# Output of a DFT surrogate for possibly hypothetical materials

We ran ML-r2SCAN, quasi-harmonic to first order on trigonal Ag3Al4C2Mn4 (space group P-3m1) and found that its average linear CTE at 300 K (r2SCAN) is 14.1 10⁻⁶/K.
When triclinic C2H5N11O2 (space group P-1) is calculated with ML-r2SCAN+rVV10, the m_h* is 10.2 m0.
When a HfSi2/AlGaN2(000-1) Schottky contact is calculated with ML-DFT (r2SCAN), the interfacial energy σ is 0.23 J m⁻².
We ran ML-r2SCAN+rVV10 on monoclinic KO5Sc3 (space group P2_1/m) and found that its m_e* is 1.81 m0.